According to an ML model of the study of adsorption in HSE06 (starting from r²SCAN+rVV10's structures), PtZr2Re (112) (#71) has an adsorption energy of O by HSE06 of -2.3 eV.